Bi5GaF6 (R32) was studied in ML-r2SCAN, where its hole mass equals 0.89 m0. K9Hg5TlTe5 (I-4) was studied in ML-r²SCAN+rVV10, where its hole mass equals 1.97 m0. Within ML-r²SCAN+rVV10, Sc<sub>2</sub>SbNSe<sub>3</sub> (No. 15) (temperature: 300) is found to have an average lattice thermal conductivity κ<sub>L</sub> at 300 K without isotope scattering (Boltzmann transport equation, r2SCAN) of 2.35 W/m·K. Within ML-r²SCAN+U, rubidium gallium iron fluoride (Rb<sub>4</sub>GaFe<sub>3</sub>F<sub>16</sub>) (No. 148) is found to have an estimated band gap E<sub>g</sub> of 3.78 eV. Fluorine incorporated on the selenium sublattice (FSe) in BiAgCs<sub>4</sub>P<sub>8</sub>Se<sub>18</sub> (No. 148) (at the chemical potential limit most favorable to the defect) was studied in ML-r²SCAN+rVV10 with HSE06 band edges (remark: further charges may be stable), where its E<sub>form</sub> (E<sub>F</sub> at midgap) equals 1.08 eV. Within ML-HSE06, HfSi<sub>2</sub>N<sub>4</sub> (No. 198) is found to have an estimated band gap E<sub>g</sub> of 4.00 eV. Within ML-r²SCAN+rVV10, Im-3m Fe(110) on Ia-3 Lu2O3(110) (remark: this method failed a lab check) is found to have a work of separation (WoS) of 1.56 J/m². a-Si<sub>0.65</sub>Y<sub>0.22</sub>Ta<sub>0.13</sub>O<sub>x</sub> was studied in ML-HSE06 (remark: a learned potential made the glass), where its estimated energy gap including band tails equals 5.38 eV. Within ML-r2SCAN, NaMgB3SbAs3 (Pc) is found to have an electronic contribution to the dielectric constant of 9.7. Fm-3m Ag(110) on P4/nmm PrOCl(001) was studied in ML-r²SCAN+rVV10 with HSE06 band edges (remark: this method failed a lab check; 4f levels left out), where its φ<sub>Bn</sub> equals 1.65 eV. Within ML-HSE06 + SOC, the InGaP (50% In)–ZnMgSe (31.25% Zn) heterointerface on a (001) InP substrate (remark: this method failed a lab check) is found to have a valence-band edge of In<sub>0.5</sub>Ga<sub>0.5</sub>P above that of Zn<sub>0.3125</sub>Mg<sub>0.6875</sub>Se of 1.14 eV. the AlGaAs (87.5% Al)–HgZnSe (6.25% Hg) heterointerface on a (001) AlAs<sub>0.875</sub>Sb<sub>0.125</sub> substrate was studied in ML-HSE06 + SOC (remark: this method failed a lab check), where its valence-band edge of Al<sub>0.875</sub>Ga<sub>0.125</sub>As above that of Hg<sub>0.0625</sub>Zn<sub>0.9375</sub>Se equals 0.43 eV.